Estimated by a model fitted to DFT

Q: What does surrogate HSE06 give for selenium at an oxygen site next to titanium on the hafnium site in monoclinic HfO2 (P21/c) (remark: shallow levels aren't counted)?
A: The E(0/-1) − E_VBM is 3.83 eV.

Q: What does surrogate HSE06 give for a complex of the Hf monovacancy and one Ge atom in place of a host Zr atom at nearest-neighbour separation in HfZrO4 (Pc) (an ordered alloy)?
A: The charge-conserving binding energy for Ge_Zr(0) + v_Hf(-1) → Ge_Zr–v_Hf(-1) is 0.58 eV.

Q: What does ML-estimated HSE06 give for the first-neighbour pair formed by one La atom in place of a host Zr atom and Mo occupying one Zr site in monoclinic ZrO2 (remark: shallow levels aren't counted)?
A: The 0/-1 thermodynamic level (from VBM) is 3.48 eV.

Task: estimate the estimated HSE06 result for Cl substituting for N and one Ge atom in place of a host Al atom side by side in wurtzite AlN (P63mc).
Answer: neutral complex dissociation energy 2.43 eV

Task: estimate the surrogate HSE06 result for N in interstitial configuration with charge -1 in InP (zinc-blende).
Answer: migration energy 1.71 eV

Task: estimate the ML-predicted HSE06 result for Re on Ga's site next to Ti on Ga's site in beta-Ga2O3 (C2/m).
Answer: pair binding energy at total charge +1 0.12 eV

Task: estimate the surrogate HSE06 result for Mo on In's site next to interstitial H in bixbyite In2O3 (Ia-3) (remark: shallow levels aren't counted).
Answer: transition level above valence band (+2/+1) 2.59 eV

Task: estimate the surrogate HSE06 result for a complex of a Cl atom at an interstitial site and interstitial Cu in diamond cubic Si (Fd-3m).
Answer: complex binding energy, Cl_i(0) + Cu_i(0) → Cl_i–Cu_i(0) 0.88 eV

Q: What does estimated HSE06 give for Al replacing a Si atom next to substitutional Na on the Si sublattice in β-Si3N4?
A: The stabilization energy of the pair in Al_Si(-1) + Na_Si(-2) → Al_Si–Na_Si(-3) is -0.77 eV.

Task: estimate the surrogate HSE06 result for O on the Si sublattice in the first coordination shell of Sn at a site normally held by Ge in SiGe, ordered as zinc blende (the real alloy is random).
Answer: complex binding energy, O_Si(0) + Sn_Ge(0) → O_Si–Sn_Ge(0) 0.73 eV

Q: What does ML-predicted HSE06 give for Sn on C's site next to Y on C's site in 3C-SiC?
A: The binding energy when E_F lies at the conduction band's bottom is 0.29 eV.

Task: estimate the ML-predicted HSE06 result for a single Ti atom replacing C directly beside one P atom in place of a host C atom in diamond.
Answer: binding energy (positive if they attract) (P_C(0) + Ti_C(-1) → P_C–Ti_C(-1)) 0.94 eV

Task: estimate the surrogate HSE06 result for a nearest-neighbor pair of molybdenum replacing a gallium atom and a lanthanum atom occupying a gallium site in wurtzite GaN.
Answer: charge-conserving binding energy for La_Ga(0) + Mo_Ga(+2) → La_Ga–Mo_Ga(+2) 0.25 eV

Q: What does ML-HSE06 give for the Sr_Ge-Cl_i complex in quartz-type GeO2 (remark: shallow levels aren't counted)?
A: The transition level below conduction band (+3/+2) is 5.39 eV.

Q: What does ML-predicted HSE06 give for substitutional boron on the nitrogen sublattice next to an Y_B substitution in h-BN (P63/mmc)?
A: The reaction energy gain for B_N(+1) + Y_B(+1) → B_N–Y_B(+2) is 2.63 eV.

Task: estimate the ML-estimated HSE06 result for the Hf_Zn-Zn_i pair in zincite (ZnO) (remark: shallow levels aren't counted).
Answer: charge transition level (+4/+2) below the conduction band minimum 0.53 eV

Task: estimate the ML-predicted HSE06 result for the 1NN complex of Al substituting for Si with one Ca atom in place of a host Si atom in α-quartz SiO2 (P3221).
Answer: reaction energy gain for Al_Si(0) + Ca_Si(0) → Al_Si–Ca_Si(0) 1.92 eV

Q: What does ML-HSE06 give for the Cr_i-Li_i pair in zinc-blende ZnTe (remark: shallow levels aren't counted)?
A: The E(+2/+1) − E_VBM is 0.54 eV.

Task: estimate the ML-predicted HSE06 result for the Ga_Si-Te_O complex in hafnon (HfSiO4).
Answer: complex binding energy for total charge -3 0.27 eV

Task: estimate the surrogate r2SCAN result for the Nb interstitial in the +5 charge state in Y2O3 (bixbyite).
Answer: migration energy 2.04 eV

Task: estimate the ML-predicted HSE06 result for a complex of S on the Ge site and a Li atom at an interstitial site in germanium (remark: shallow levels aren't counted).
Answer: E(+1/-1) − E_VBM 0.73 eV

Q: What does estimated HSE06 give for substitutional B on the Be sublattice paired with Y on the Be site in wurtzite BeO (P63mc)?
A: The fixed-charge binding energy (q = -4) is 2.43 eV.

Q: What does estimated HSE06 give for Si substituting for Al in the first coordination shell of C occupying one Al site in θ-Al2O3?
A: The binding energy (positive if they attract) (C_Al(-1) + Si_Al(-1) → C_Al–Si_Al(-2)) is 1.79 eV.